formula; symmetry; system; method; surface energy [J/m²]
BaSrCu2O4; P4/mmm; (211) surface; ML-DFT-r2SCAN; 0.96
V2RuGe; Ama2; (101) surface; ML-DFT-r2SCAN; 2.34
(100)-oriented intermetallic SrPb5 surface; No. 123; -; ML-DFT-r2SCAN; 0.40
NbO2 (niobium(IV) oxide); No. 139; (110) face; ML-DFT-r2SCAN; 0.78
SrMg3O4; Cmmm; (151) surface; ML-DFT-r2SCAN; 0.63
(111)-oriented intermetallic Fe3Rh surface; No. 223; -; ML-DFT-r2SCAN; 2.45
(11-2)-oriented Sc2CS surface; No. 12; -; ML-DFT-r2SCAN; 0.92
yttrium nickel vanadium oxide (Y2NiVO6); No. 14; (010) face; ML-r²SCAN+U; 1.38